Machine-learning estimates, not calculations

estimated r2SCAN+rVV10 predicts that P6422 TaSi2(10-11) on P6/mmm YSi2(11-20) has a work of separation of 2.17 J/m². estimated r2SCAN+rVV10 gives a F-43m GaAs(110)/Pm-3m UO₃(110) stack a work of separation of 0.97 J/m². estimated r2SCAN+rVV10 predicts that a F-43m BAs(110)/Fm-3m Cs₂PtCl₆(110) stack has a work of separation of 0.34 J/m². estimated r2SCAN+rVV10 gives a Fm-3m Rb₂O(111)/Pnma SrCaGe(001) stack a work of separation of 0.77 J/m². estimated r2SCAN+rVV10 gives a Pm-3m Fe₄N(111)/P6₃/mmc BaNiO₃(10-10) stack (remark: this method failed a lab check: work of separation) a work of separation of 1.55 J/m². estimated r2SCAN+rVV10 predicts that a Pm-3m LaPd₃(110)/Pm-3m BaSnO₃(100) stack (remark: this method failed a lab check: work of separation) has a work of separation of 2.4 J/m². estimated r2SCAN+rVV10 gives I4/mcm Zr2Ni(110) on Fm-3m PbSe(111) (remark: this method failed a lab check: work of separation) a work of separation of 2.64 J/m². estimated r2SCAN+rVV10 predicts that a Fm-3m Co₂FeSi(110)/Pn-3m Ag₂O(110) stack (remark: this method failed a lab check: work of separation) has a work of separation of 2.06 J/m². estimated r2SCAN+rVV10 predicts that a P6₃/mmc Zr(0001)/P6₃/mcm Y₅Si₃(0001) stack has a work of separation of 2.91 J/m². estimated r2SCAN+rVV10 predicts that an I222 Ag₂BaSnSe₄(001)/F-43m BN(110) stack has a work of separation of 0.46 J/m². estimated r2SCAN+rVV10 gives an Im-3m Fe(110)/Fm-3m SrTe(100) stack (remark: this method failed a lab check: work of separation) a work of separation of 1.13 J/m². estimated r2SCAN+rVV10 predicts that a Pm-3n Mo₃Ge(100)/P-62m Pt₂Ge(10-11) stack has a work of separation of 4.04 J/m². estimated r2SCAN+rVV10 gives a Pm-3m HfRu(111)/Cc Cu₂SnS₃(010) stack (remark: this method failed a lab check: work of separation) a work of separation of 3.17 J/m². estimated r2SCAN+rVV10 gives Fm-3m GeTe(110) on Fm-3m Cs2TeCl6(110) a work of separation of 0.24 J/m². estimated r2SCAN+rVV10 gives Cmcm LaRh(010) on Ccce AuSn4(010) a work of separation of 1.84 J/m². estimated r2SCAN+rVV10 gives Ag(111) on C-ended W2C(110) (ζ-Fe2N structure) (remark: this method has passed no lab check, and failed one on pairs that react) a work of separation of 2.14 J/m². estimated r2SCAN+rVV10 gives a Fm-3m TbN(100)/P4/nmm LiOH(001) stack a work of separation of 1.5 J/m². estimated r2SCAN+rVV10 gives a F-43m InP(110)/P2₁/m HfSe₃(10-1) stack a work of separation of 0.53 J/m². estimated r2SCAN+rVV10 predicts that P42/mnm TaO2(100) on P2/c ScNbO4(010) (remark: this method failed a lab check: work of separation) has a work of separation of 1.44 J/m². estimated r2SCAN+rVV10 gives Fd-3m Bi2Ru2O7(111) on P63/mmc Li3P(0001) (remark: this method failed a lab check: work of separation) a work of separation of 1.18 J/m². estimated r2SCAN+rVV10 predicts that Fm-3m Pb(100) on Fd-3m Gd2Ti2O7(100) (remark: this method failed a lab check: work of separation) has a work of separation of 0.55 J/m². estimated r2SCAN+rVV10 predicts that an I4/mcm Zr₂Ni(101)/P-3m1 Ag₂F(10-10) stack has a work of separation of 3.47 J/m². estimated r2SCAN+rVV10 predicts that a Pa-3 PtAs₂(100)/P6₃/mmc YCuO₂(11-22) stack has a work of separation of 1.17 J/m². estimated r2SCAN+rVV10 gives a Pm-3n Mo₃Si(100)/Fm-3m Au(100) stack a work of separation of 3.2 J/m².